ML-r²SCAN+rVV10 with HSE06 band edges gives Pnma MoO3(100) on P-3m1 Hf2N2S(0001) an E_c(MoO3) - E_c(Hf2N2S) of -1.3 eV. ML-r2SCAN meta-GGA gives Ag9Zn2Si2 [I-43m] a speed of sound (longitudinal) of 4.0 km/s. ML-r2SCAN meta-GGA gives Sc3Ga3Co2Si2Pt7 [Pm] a Re(ε) at 633 nm of 4. ML-r2SCAN meta-GGA predicts that In2WO4 [I4/mmm] has a DOS(E_F) of 0.19 per eV per atom. ML-r²SCAN with spin–orbit coupling gives potassium strontium carbonate fluoride (KSr(CO3)F) [P-1] an energy separation of the spin-split conduction bands of 0 meV. ML-r2SCAN meta-GGA predicts that Ti4MoAs4 [I4/m] has an elastic anisotropy index Aᵁ of 0.8. ML-r²SCAN+rVV10 gives CuC5N2H5Cl [P-1] a density of states effective mass of holes of 11 m₀. ML-r2SCAN meta-GGA predicts that Ta2Rh2Au [P4/mbm] has a cohesive energy E_c including the spin-orbit interaction of 6.2 eV/atom. ML-r²SCAN+rVV10 predicts that BAsWSe7 [Fddd] has a speed of sound (longitudinal) of 2.7 km/s. ML-r2SCAN meta-GGA predicts that Ca2LaTi2N5 [I4/mmm] has a vib. free energy (200 K) of 51 meV/atom. ML-r²SCAN shifted to the HSE06 gap predicts that yttrium tantalate (YTaO4) [P2_1/c] has an Abbe no. of 33. ML-r2SCAN meta-GGA predicts that LiAu2Sn [I-4m2] has a density of 12 g/cm³. ML-r2SCAN meta-GGA gives HfZn8Co5Ir2Au [Cmme] a luminous transmittance of a 10 nm thick film of 22 %. ML-r²SCAN+rVV10 shifted to the HSE06 gap predicts that CsAg3S2 [P-3m1] has a refractive index at 589 nm of 2.4. ML-r2SCAN meta-GGA predicts that ZrNbO4H [P222_1] has a h⁺ polaron eff. mass of 6 m₀. ML-r2SCAN meta-GGA gives Na2HgTiO4 [I-4] an average volume per atom of 15 Å3/atom. ML-r2SCAN meta-GGA predicts that Ca2Mn3NiRu3 [Pnma] has a reflectance (λ = 650 nm) of 59 %. ML-r²SCAN+rVV10 predicts that Rh4Si5Se3 [P1] has a resistivity–mean free path product along the best axis of 42 ×10⁻¹⁶ Ω m². ML-HSE06 hybrid DFT predicts that TeI2 [P21/m] has a predicted direct band gap of 1.7 eV. ML-r2SCAN meta-GGA gives Ga2W5Mo [Pbam] a mean interband ε″ (800–2500 nm) of 43. ML-r2SCAN meta-GGA predicts that Zr3Co2Cu [Cmmm] has a reflectance (λ = 650 nm) of 48 %. ML-r²SCAN+rVV10 with HSE06 band edges predicts that an Y-on-Bi antisite defect (Y_Bi) in YBi3Se6 [P2_1/m] (in the growth environment that most promotes this defect) (remark: further charges may be stable) has a formation energy in the +2 charge state with the Fermi level at the valence band maximum of 0.4 eV. ML-r2SCAN meta-GGA predicts that Nb3FeCo2 [P4/mmm] has an absorptive part of the interband relative permittivity at 3 eV of 24. ML-r2SCAN meta-GGA gives Mg2AlGe2 [Immm] (remark: probably metallic, and in good metals electrons carry most of the heat) a glass limit of κ_lat of 0.78 W/m·K. ML-r²SCAN+rVV10 gives Fr2Cs2K5RbI10 [P-1] a density of states effective mass of holes of 5 m₀. ML-r²SCAN+U gives Fe11O16 [Imma] a net magnetic moment μ of 0.39 Bohr magnetons per atom. ML-r2SCAN meta-GGA predicts that Ba7SrPt16 [Fd-3m] has an average sound velocity of 2.0 km/s. ML-r2SCAN meta-GGA gives Y4SnGeC [Cmcm] an absorptive part of the interband relative permittivity at 0.5 eV of 16. ML-r2SCAN meta-GGA gives Ge13O10F6 [C2/c] a net magnetic moment μ of 0.00 Bohr magnetons per atom. ML-r2SCAN meta-GGA gives ScPd2Ge2 [I4/mmm] an elastic tensor component C12 of 91 GPa. ML-r2SCAN meta-GGA predicts that CaPt7Si2 [I4/mmm] has an elastic tensor component C12 of 184 GPa. ML-r2SCAN meta-GGA predicts that Ba2Cu5Al5 [Amm2] has an elastic tensor component C13 of 40 GPa.